Machine-learning estimates, not calculations

surrogate DFT-HSE06 run on gallium nitride, nearest-neighbor Lu_Ga–N_i pair (remark: shallow levels aren't counted) finished: transition level above valence band (+3/+2) = 0.04 eV
ML-estimated DFT-HSE06 run on monoclinic gallium oxide, nearest-neighbor W_Ga–N_i pair (remark: shallow levels aren't counted) finished: transition level above valence band (+3/+2) = 0.71 eV
ML-predicted DFT-HSE06 run on orthorhombic hafnium oxide (No. 29), nearest-neighbor Na_Hf–F_i pair (remark: shallow levels aren't counted) finished: transition level above valence band (-2/-4) = 2.22 eV
surrogate DFT-HSE06 run on 4H-silicon carbide (No. 186), nearest-neighbor Se_C–Se_C pair (remark: shallow levels aren't counted) finished: transition level above valence band (+2/+1) = 2.48 eV
surrogate DFT-HSE06 run on silicon, nearest-neighbor Pt_Si–Fe_i pair (remark: shallow levels aren't counted) finished: transition level above valence band (0/-1) = 0.93 eV
ML-DFT-HSE06 run on cubic diamond (carbon), nearest-neighbor Mg_C–Li_i pair (remark: shallow levels aren't counted) finished: transition level above valence band (0/-1) = 2.11 eV
ML-DFT-HSE06 run on beta-silicon nitride, nearest-neighbor Al_Si–Be_Si pair (remark: shallow levels aren't counted) finished: transition level above valence band (+1/0) = 0.08 eV